Estimated by a model fitted to DFT

[ML-estimated HSE06] GaN, defect pair of a substitutional Sc impurity at the Ga site and a substitutional Y impurity at the Ga site: E_bind (Sc_{Ga}^{0} + Y_{Ga}^{0} → (Sc_{Ga}-Y_{Ga})^{0}, energy released on pairing) = 0 eV
[estimated HSE06] hexagonal La2O3, defect pair of a substitutional Hf impurity at the La site and a substitutional I impurity at the O site: E_bind (Hf_{La}^{+1} + I_{O}^{+3} → (Hf_{La}-I_{O})^{+4}, energy released on pairing) = 0.52 eV
[surrogate HSE06] ZnO, defect pair of a substitutional Be impurity at the Zn site and a substitutional F impurity at the O site: E_bind (neutral defects, energy released on pairing) = 0.21 eV
[ML-HSE06] AlAs, defect pair of a substitutional Ga impurity at the Al site and a Cl interstitial (remark: shallow levels aren't counted): (-1/+1) charge transition level above the VBM = 1.23 eV
[surrogate r2SCAN] W (Im-3m), Ge migration by the vacancy mechanism, bcc, on W's site, paired with a vacancy of W: migration barrier = 2.18 eV
[ML-predicted HSE06] monoclinic ZrO2, defect pair of a substitutional Mo impurity at the Zr site and a substitutional Nb impurity at the Zr site: E_bind (Mo_{Zr}^{0} + Nb_{Zr}^{0} → (Mo_{Zr}-Nb_{Zr})^{0}, energy released on pairing) = 0.08 eV
[ML-predicted r2SCAN] HfO2 (P2_1/c), diffusion of interstitial N, monoclinic, charge state +1: migration barrier = 2.38 eV
[surrogate HSE06] c-In2O3, defect pair of a substitutional Be impurity at the In site and a C interstitial (remark: shallow levels aren't counted): (+1/+3) charge transition level above the VBM = 2.33 eV